At the ML-DFT-HSE06 level, Rb3Li3Sb2 (R-3m) shows an estimated energy gap of 1.60 eV.

According to ML-DFT-r2SCAN, the Rh–Zn antisite pair in RhZn (Pm-3m) (charge: 0) has a site-exchange energy for two neighboring atoms of 1.41 eV.

At the ML-DFT-r2SCAN level, a film of Zr on Al2O3 (remark: a learned potential made the glass; this method failed a lab check) shows an EWF of 3.69 eV.

At the ML-DFT-PBEsol level, EuPd2As2 (105) (I4/mmm) shows a surface energy σ of 0.88 J m⁻².

At the ML-HSE06 + SOC level, In0.0625Al0.9375P/In0.125Al0.875As0.25P0.75 on InAs0.0625P0.9375(001) (remark: this method failed a lab check) shows a band offset VBM(In0.0625Al0.9375P) − VBM(In0.125Al0.875As0.25P0.75) of -0.07 eV.

According to ML-DFT-r2SCAN, BaNp3Ta2As5 (I4/mmm) has an estimated energy gap of 0.00 eV.

At the ML-r²SCAN+rVV10 with HSE06 band edges level, single-layer HfS2/VN(100) (remark: this method failed a lab check) shows a barrier height ΦBn of 0.26 eV.

At the ML-r²SCAN+rVV10 level, a Sb(0001) coating on polar orthorhombic hafnia-structured ZrO2(210) (remark: this method failed a lab check) shows a W_sep of 0.47 J m⁻².

At the ML-r²SCAN+rVV10 level, PbZnTiGeN4 (Pc) shows an estimated energy gap of 2.24 eV.

According to ML-r²SCAN with HSE06 band edges, vanadium-site Dy (Dy_V) in Al31VO48 (R3) (under the most favorable growth conditions for the defect) (remark: further charges may be stable) has an E_form (EF at midgap) of 2.59 eV.

According to ML-r²SCAN+rVV10, Ca2GeS4 (I-42d) has a formation energy per atom of -1.56 eV per atom.

According to ML-DFT-HSE06, O-site C (C_O) in Ga4SiO8 (C2/m) (remark: further charges may be stable) has a charge-state transition level (0/-1) referenced to the VBM of 2.75 eV.